Estimates for ideal, clean interfaces

[ML-estimated r²SCAN+rVV10] tetragonal Zr5Te4(110) on cubic KCl(110) (remark: this method failed a lab check: work of separation): work of separation = 0.4 J/m²
[ML-estimated r²SCAN+rVV10] I-4 Ni3P(110) on F-43m ScPtSb(110) (remark: this method failed a lab check: work of separation): work of separation = 2.2 J/m²
[ML-estimated r²SCAN+rVV10] Fm-3m Ni(111) on Fm-3m SrF2(110) (remark: this method failed a lab check: work of separation): work of separation = 0.6 J/m²
[ML-estimated r²SCAN+rVV10] I4/mcm Hf2Si(211) on Pm-3m Sc3InN(111): work of separation = 3 J/m²